Approximate values: calculated results with some random noise added.

Method: approximate HSE06; property: transition level below conduction band (+1/-2); structure: an In vacancy neighboring the H interstitial in bixbyite In₂O₃ (#206) (remark: the host may rearrange around v_In–H_i(+1)); value: about 1.20 eV.
In the case of In substituting for Si in plane 2 (site 2, 4 Si neighbors) at the a-Ti₀.₃₃Si₀.₆₇/Si interface, sample 4, the segregation energy from the bulk from approximate r²SCAN (VASP, unrelaxed, k points: 2, spin orbit: False) is -0.68 eV.
Note that the approximate r2SCAN segregation energy (from the interior of Si) for Se incorporated on Ge or Si sites at the boundary between the Si₀.₅Ge₀.₅ layer and the underlying Si(111) (1.95×10¹⁴/cm²) (remark: the alloy is an ordered stand-in) is about 0.0 eV.
If approximate r²SCAN+rVV10 is used for Pm-3m LuPd(100) on I-42d MgSiAs2(110) (remark: this method failed a lab check: work of separation), the resulting work of separation is 3.02 J/m².
In this work, the lowest energy found relative to the nearest pair (charge +2, 3.81 Å apart) for F on the O site neighboring Sb on the Sn site in rutile SnO₂ at the approximate r2SCAN level is -0.05 eV.
Question: For the orthorhombic BaTiO₃ (010)/cubic SrS (100) heterojunction, what is the conduction offset (film less substrate) in approximate r²SCAN+rVV10 with HSE06 band edges? Answer: -1.31 eV.
With exchange and correlation described by approximate HSE06, the binding energy (positive if they attract) (between neutral defects) for Al on Zn's site next to a vacancy of S in zinc-blende ZnS (F-43m) is about 0.3 eV.
Here the binding energy (positive if they attract) (Fermi level at the valence band's top) for substitutional N neighboring substitutional Sn in diamond cubic Si is given by approximate HSE06 as about 0.63 eV.
Property: conduction offset (film less substrate); system: the cubic CdTe (100)/matlockite-type PbBrF (001) heterojunction; approximate r²SCAN+rVV10 with HSE06 band edges value: about 0.42 eV.
